Approximate values from a learned model for materials that may not exist (not simulated directly).

Ca4Ag2Pt7Au7 [Aem2] was studied in ML-r²SCAN, where its ħω_p equals 3.7 eV.

Within ML-r2SCAN+rVV10, the C2/m HgCdO2(100)/Fm-3m Cu(100) interface, fit 2 (remark: this method failed a lab check) is found to have an interface separation energy of 1.6 J/m^2.

Mn_{Zr} in Sr2ZrTiS6 [P21/c] (in the growth environment that most promotes this defect) was studied in ML-r2SCAN+rVV10 with HSE06 band edges (remark: further charges may be stable), where its defect formation energy at mid-gap equals 0.6 eV.

Within ML-r²SCAN, amorphous Sn50Ga29Al21 oxide (remark: a learned potential made the glass) is found to have a low-frequency dielectric constant of 13.

Within ML-r2SCAN+rVV10 with HSE06 band edges, a Fm-3m Th(110)/Cmcm CaSO4(010) stack (remark: this method failed a lab check) is found to have a Schottky barrier Φ_n of 2.2 eV.

Within an ML model of a dielectric-dependent hybrid + SOC, the interface of Ca0.5Pb0.5Zr0.5Ge0.5O3 with KNbO3 (substrate: NdGaO3(001)) (remark: this method failed a lab check) is found to have a band offset CBM(second layer) − CBM(first layer) of -2.6 eV.

Within ML-r2SCAN+rVV10 with HSE06 band edges, I_{Te} in digallium pentatelluride [I4/m] (in the growth environment that most promotes this defect) (remark: further charges may be stable) is found to have a defect formation energy at mid-gap of 1.2 eV.

KCrVF7 [Cc] was studied in ML-r2SCAN+U, where its G-modulus equals 28 GPa.

K_{Ba} in Ba2Y2O5 [C2/m] was studied in ML-DD-RSH-CAM (remark: further charges may be stable), where its (0/-1) acceptor level above the valence band equals 1.8 eV.

the interface of In0.3125Al0.4375Ga0.25N with AlxGa1−xN (x = 0.75) (substrate: ZnO(0001)) was studied in ML-HSE06 + SOC (remark: this method failed a lab check), where its band offset VBM(first layer) − VBM(second layer) equals 0.3 eV.

InCu9As12PdW3 [P41] was studied in ML-r2SCAN+rVV10, where its predicted energy band gap equals 0.0 eV.

Within ML-r2SCAN+rVV10, amorphous 80.2In2O3–10.8SiO2–9ZnO (mol%) (remark: a learned potential made the glass) is found to have a gravimetric density of 6.6 g cm⁻³.